These calculated values have been blurred a little, so none is exact.

The table lists the approximate r²SCAN+rVV10 with HSE06 band edges EF − Ev at the interface for MgPd(100) on top of NdSe2(100) (remark: this method failed a lab check: a barrier's change between two metals on one substrate; 4f levels left out) as 0.45 eV.
With exchange and correlation described by approximate DFT (r2SCAN), the metastable ε(+/0) − Ev for a Te_P-V_P pair in cubic GaP (remark: Te_P–v_P can rearrange into a lower defect) is 0.60 eV.
With approximate hybrid DFT (HSE06), the binding energy Eb (positive means attraction) for neutral pair from neutral constituents for Ga on Zn's site next to Ga on Zn's site in InGaZnO4 (P2/m, an ordered alloy) is -0.5 eV.
Applied to GaSb/In0.625Ga0.375As on GaSb(110), approximate HSE06 with spin–orbit coupling gives the CBM of In0.625Ga0.375As relative to GaSb as about -1.0 eV.
Approximate hybrid DFT (HSE06) puts the binding energy Eb (positive means attraction) for Fermi level at the conduction band minimum for an In_Ge-Sb_Ge pair in Ge-I at about 0.8 eV.
Turning to antimony interstitial migration in zinc-blende GaP (charge state -1), the approximate DFT (r2SCAN) 3D migration barrier amounts to about 2.3 eV.
For reference, the approximate DFT (r2SCAN) W_sep (unrelaxed) for the interface between crystalline NbZrN2 and a-HfSiO4, interfacial oxygen 4.5 nm⁻² (remark: a learned potential made the glass) is about 3.7 J/m².
Approximate hybrid DFT (HSE06) puts the binding energy Eb (positive means attraction) for Cl_S× + O_S× → (Cl_S-O_S)× for a Cl_S-O_S pair in 2H-MoS2 (P6_3/mmc, #194) at about 0.35 eV.
